Panel (b): Al<sub>3</sub>As<sub>3</sub>In<sub>2</sub>Sb<sub>2</sub>, room-temperature ML-estimated linear thermal expansion coefficient 4.0 10⁻⁶/K.